Task: estimate the ML-r2SCAN+U+rVV10 shifted to the HSE06 gap result for monoclinic ScXeF6 (space group P21/c, #14).
Answer: efficiency of an ideal solar cell 0.5 μm thick by direct absorption 0 %

Q: What does ML-r2SCAN+U shifted to the HSE06 gap give for triclinic K3RbNa2Fe2F12 (space group P-1, #2)?
A: The efficiency of an ideal solar cell 0.5 μm thick by direct absorption is 0 %.

Q: What does ML-r2SCAN shifted to the HSE06 gap give for xenotime-type DyAsO4?
A: The efficiency of an ideal solar cell 0.5 μm thick by direct absorption is 0 %.

Task: estimate the ML-r2SCAN+rVV10 shifted to the HSE06 gap result for rhombohedral AgRb2LaF6 (space group R3, #146).
Answer: efficiency of an ideal solar cell 0.5 μm thick by direct absorption 0 %

Q: What does ML-r2SCAN+rVV10 shifted to the HSE06 gap give for C4H3S2N2Cl (space group P21)?
A: The efficiency of an ideal solar cell 0.5 μm thick by direct absorption is 8 %.

Task: estimate the ML-r2SCAN+rVV10 shifted to the HSE06 gap result for rhombohedral RbPbF3 (space group R3c, #161).
Answer: efficiency of an ideal solar cell 0.5 μm thick by direct absorption 0 %

Q: What does ML-r2SCAN shifted to the HSE06 gap give for YAgCdF6 (space group Cmc21)?
A: The efficiency of an ideal solar cell 0.5 μm thick by direct absorption is 0 %.

Q: What does ML-r2SCAN+rVV10 shifted to the HSE06 gap give for triclinic AgAs10 (space group P-1, #2)?
A: The efficiency of an ideal solar cell 0.5 μm thick by direct absorption is 23 %.

Q: What does ML-r2SCAN+U shifted to the HSE06 gap give for orthorhombic Cu2NiSeO6 (space group I212121, #24)?
A: The efficiency of an ideal solar cell 0.5 μm thick by direct absorption is 3 %.

Task: estimate the ML-r2SCAN+U shifted to the HSE06 gap result for elpasolite Cs2KCeF6.
Answer: efficiency of an ideal solar cell 0.5 μm thick by direct absorption 0 %

Q: What does ML-r2SCAN+rVV10 shifted to the HSE06 gap give for tetragonal K2Li2TeSe (space group P4mm, #99)?
A: The efficiency of an ideal solar cell 0.5 μm thick by direct absorption is 2 %.

Q: What does ML-r2SCAN+rVV10 shifted to the HSE06 gap give for monoclinic Rb2(OH)Br (space group P21/m, #11)?
A: The efficiency of an ideal solar cell 0.5 μm thick by direct absorption is 0 %.

Task: estimate the ML-r2SCAN shifted to the HSE06 gap result for cubic Ca6SnO8 (space group Fm-3m, #225).
Answer: efficiency of an ideal solar cell 0.5 μm thick by direct absorption 0 %

Q: What does ML-r2SCAN+rVV10 shifted to the HSE06 gap give for rhombohedral NbHSeTe (space group R3m, #160)?
A: The efficiency of an ideal solar cell 0.5 μm thick by direct absorption is 12 %.

Q: What does ML-r2SCAN shifted to the HSE06 gap give for Ra2SrSi2O7 (space group I4/mmm)?
A: The efficiency of an ideal solar cell 0.5 μm thick by direct absorption is 0 %.

Q: What does ML-r2SCAN shifted to the HSE06 gap give for CaY3In8Rh3S22 (space group R3)?
A: The efficiency of an ideal solar cell 0.5 μm thick by direct absorption is 15 %.

Q: What does ML-r2SCAN+U shifted to the HSE06 gap give for CdUF6 (space group Fm-3m)?
A: The efficiency of an ideal solar cell 0.5 μm thick by direct absorption is 0 %.

Q: What does ML-r2SCAN+rVV10 shifted to the HSE06 gap give for triclinic ScRhP2Se6 (space group P1, #1)?
A: The efficiency of an ideal solar cell 0.5 μm thick by direct absorption is 21 %.

Task: estimate the ML-r2SCAN shifted to the HSE06 gap result for triclinic YInRu2O8F2 (space group P-1, #2).
Answer: efficiency of an ideal solar cell 0.5 μm thick by direct absorption 15 %

Task: estimate the ML-r2SCAN+rVV10 shifted to the HSE06 gap result for monoclinic K4Sr3Br5F5 (space group C2/c, #15).
Answer: efficiency of an ideal solar cell 0.5 μm thick by direct absorption 0 %

Task: estimate the ML-r2SCAN+U shifted to the HSE06 gap result for hexagonal Ni2SiO4 (space group P63mc, #186).
Answer: efficiency of an ideal solar cell 0.5 μm thick by direct absorption 0 %

Q: What does ML-r2SCAN shifted to the HSE06 gap + spin-orbit coupling give for monoclinic BiBO3 (space group P21/c, #14)?
A: The efficiency of an ideal solar cell 0.5 μm thick by direct absorption is 0 %.

Q: What does ML-r2SCAN shifted to the HSE06 gap give for triclinic Fe3AsO7 (space group P-1, #2)?
A: The efficiency of an ideal solar cell 0.5 μm thick by direct absorption is 3 %.

Task: estimate the ML-r2SCAN+U shifted to the HSE06 gap result for monoclinic BaSnV2O8 (space group C2/m, #12).
Answer: efficiency of an ideal solar cell 0.5 μm thick by direct absorption 0 %

Q: What does ML-r2SCAN+rVV10 shifted to the HSE06 gap give for Cs2NaInBr4 (space group P2/m)?
A: The efficiency of an ideal solar cell 0.5 μm thick by direct absorption is 1 %.

Q: What does ML-r2SCAN+U shifted to the HSE06 gap give for Li5YbI2Cl6 (space group Cmmm)?
A: The efficiency of an ideal solar cell 0.5 μm thick by direct absorption is 16 %.

Q: What does ML-r2SCAN shifted to the HSE06 gap give for orthorhombic CaZn3O4 (space group Amm2, #38)?
A: The efficiency of an ideal solar cell 0.5 μm thick by direct absorption is 6 %.

Task: estimate the ML-r2SCAN shifted to the HSE06 gap result for CuMg2(AsO4)2 (space group P-1).
Answer: efficiency of an ideal solar cell 0.5 μm thick by direct absorption 0 %

Task: estimate the ML-r2SCAN shifted to the HSE06 gap result for Ca20Al5Sn6N3F22 (space group I-4m2).
Answer: efficiency of an ideal solar cell 0.5 μm thick by direct absorption 19 %

Q: What does ML-r2SCAN+rVV10 shifted to the HSE06 gap give for monoclinic Cs2KInCl6 (space group Cm, #8)?
A: The efficiency of an ideal solar cell 0.5 μm thick by direct absorption is 0 %.

Q: What does ML-r2SCAN shifted to the HSE06 gap give for orthorhombic CsRbSbF5 (space group Cmcm, #63)?
A: The efficiency of an ideal solar cell 0.5 μm thick by direct absorption is 0 %.

Q: What does ML-r2SCAN shifted to the HSE06 gap + spin-orbit coupling give for C8H24Cl2N4 (space group P21/c)?
A: The efficiency of an ideal solar cell 0.5 μm thick by direct absorption is 0 %.